The Sb_Ti–Ti_Sb double antisite in orthorhombic TiSb$_{2}$O$_{5}$ (Pnma) (charge: 0) was studied in ML-r2SCAN+U, where its defect formation energy E$_{form}$ of a closely spaced antisite pair equals 1.95 eV.
1L-PtTe$_{2}$ on a cobalt disilicide (110) electrode was studied in ML-r2SCAN+rVV10 with HSE06 band edges (remark: this method failed a lab check), where its n-SBH equals 0.89 eV.
melt-quenched amorphous Si$_{0.44}$Sc$_{0.39}$Al$_{0.17}$O$_{1.72}$ was studied in ML-r²SCAN (remark: a learned potential made the glass), where its ΔE$_{form}$ equals -3.23 eV atom⁻¹.
a-Co$_{0.6}$Hf$_{0.25}$Zr$_{0.15}$ was studied in ML-r²SCAN (remark: a learned potential made the glass), where its mass density equals 10.44 g cm⁻³.